compound  symmetry  system  functional  remark  result
tetragonal MgLiRbPo2  I-4m2, tetragonal  -  ML-r2SCAN+rVV10  -  predicted band gap 1.92 eV
Ti2H9W2CN11  P21/c  -  ML-r2SCAN+rVV10  -  predicted band gap 1.67 eV
Cs3KCu2P2  Cmcm  -  ML-r²SCAN  -  electronic permittivity 6.04
cubic RbI(110)/cubic SrMnO3(110) heterojunction, coincidence cell 2  -  -  ML-r2SCAN+rVV10 with HSE06 band edges  -  valence offset (film less substrate) 0.32 eV
tetragonal InIrTiMg  P4mm, tetragonal  -  ML-r²SCAN  -  bulk modulus 103 GPa
Hf2Cu/GaN(000-1) contact  -  -  ML-r2SCAN with HSE06 band edges  this method failed a lab check  electron barrier 0.23 eV
orthorhombic Sr2SiS4  Ama2, orthorhombic  -  ML-r2SCAN+rVV10  -  electron effective mass 0.69 electron masses
monoclinic Sn3Mn6Pu2F29  C2, monoclinic  -  ML-r2SCAN+U  -  predicted band gap 0.64 eV
Zr9O2Cl4  P-3c1  -  ML-r²SCAN  -  bulk modulus 77 GPa
1T-TaS2–monolayer HfSe2 interface  -  -  ML-r2SCAN+rVV10 with HSE06 band edges  this method failed a lab check  electron barrier 0.46 eV
monoclinic Cr3Zn2VP10H6O37  Cm, monoclinic  -  ML-r2SCAN and HSE06  -  static dielectric constant 7.5
In–Sb–S glass (49 at.% In, 41 at.% Sb and 10 at.% S)  -  -  ML-r2SCAN+rVV10  a learned potential made the glass  density 6.21 g/cm³
Ga–W–As–Te glass (34 at.% Ga, 7 at.% W, 16 at.% As and 43 at.% Te)  -  -  ML-r2SCAN with HSE06's shift  a learned potential made the glass; this method failed a lab check  predicted Tauc gap 0.96 eV
Mg2RhAg2  Ibam  -  ML-r²SCAN  -  plasma frequency 5.23 eV
Rb3BrCl2  Immm  -  ML-HSEsol  -  formation energy -2.07 eV per atom
CaScOx glass (Ca:Sc = 82:18)  -  -  ML-r2SCAN+rVV10  a learned potential made the glass  Young's modulus 77 GPa
Nb3Rh/InAs(001) contact  -  -  ML-r²SCAN  -  interface energy 0.48 J/m²
InAlP (In fraction 0.125)/In0.375Al0.3125Ga0.3125P heterojunction on Al0.875Ga0.125P(001)  -  -  ML-HSE06 with spin–orbit coupling  this method failed a lab check  electron barrier from the first layer into the second 0.24 eV
V3Cu3Ag6Ru2Se3S13  Fddd  -  ML-HSE  -  predicted band gap 0.88 eV
monoclinic InCdAgSe3  Cm, monoclinic  antisite Cd on the Ag sublattice  ML-HSE  further charges may be stable  transition level above valence band (+1/0) 0.70 eV
trigonal GaTi2Ta2BaO9  P3m1, trigonal  -  ML-r²SCAN  -  formation energy -2.91 eV per atom
hexagonal Sr3BO3P  P6_3/mmc, hexagonal  antisite O on the P sublattice  ML-r2SCAN with HSE06 band edges  further charges may be stable  transition level above valence band (0/-1) 2.51 eV
R-3m Bi2Se3(0001) on Cmcm InVO4(010)  -  -  ML-r2SCAN+rVV10 with HSE06 band edges  -  valence offset (film less substrate) 3.57 eV
Ge–Te–Se glass (59 at.% Ge, 31 at.% Te and 10 at.% Se)  -  -  ML-r2SCAN+rVV10  a learned potential made the glass  Young's modulus 37.7 GPa
Ni(111)–monolayer ZrS2 interface  -  -  ML-r2SCAN+rVV10  -  unrelaxed work of separation 1.60 J/m²
Nb8As2C3N3  P4mm  -  ML-r²SCAN  -  plasma frequency 4.34 eV
trigonal Al8Zr3C8S2  P-3m1, trigonal  -  ML-r2SCAN+rVV10  -  bulk modulus 119 GPa
trigonal CdSi20As2(10-10) surface  P-3m1, trigonal  from the bulk band edges  ML-HSE  -  ionization energy 4.92 eV
Zn0.3125Cd0.6875Se/MgS0.625Se0.375 on InP(110)  -  -  ML-HSE06 with spin–orbit coupling  this method failed a lab check  hole barrier from the first layer into the second 1.06 eV
AlAsSb (Sb fraction 0.125)/ZnSeTe (Te fraction 0.0625) heterojunction on GaAs(110)  -  -  ML-HSE06 with spin–orbit coupling  this method failed a lab check  electron barrier from the first layer into the second -0.07 eV
cubic KCl(100) on top of orthorhombic AgCuS(010)  -  -  ML-r2SCAN+rVV10  this method failed a lab check  work of separation 0.22 J/m²
Nb3Cl2O6F  P63/mmc  -  ML-r²SCAN  -  formation energy -2.63 eV per atom